ML-r²SCAN+rVV10 with HSE06 band edges predicts that the orthorhombic SrIn2O4 (001)/cubic Lu2O3 (100) heterointerface has a band offset VBM(SrIn2O4) − VBM(Lu2O3) of -0.11 eV.

ML-HSE06 gives K4P2S6·4H2O (No. 14) an electronic contribution to the dielectric constant of 3.05.

ML-r²SCAN+D4 gives a (100)-oriented surface of Y2S3 (No. 12) an E_vac − E_VBM of 6.06 eV.

ML-r²SCAN+rVV10 predicts that BiSbI2Cl2 (No. 5) has a ΔEf of -0.69 eV per atom.

an ML model of a learned potential predicts that amorphous Mg45As44Al11 oxide has a ρ_mass of 3.45 g/cm3.

ML-r2SCAN gives CuZr2O5 (No. 14) a bulk modulus B0 of 171 GPa.

ML-r2SCAN gives the (001) surface of CaPd2Bi (Pmmn) a work function Φ of 3.22 eV.

ML-r²SCAN+D4 gives Li2MnSi6Ge4As11 (No. 33) an isotope-pure κph at T = 300 K, averaged over directions (BTE, r2SCAN) of 3.2 W m-1 K-1.